Surrogate-model predictions

When substitutional Zn on the B site complexed with a Mn interstitial in h-BN (P63/mmc) is calculated with estimated HSE06 hybrid DFT (remark: shallow levels aren't counted), the E(0/+) - E$_{VBM}$ is 3.25 eV.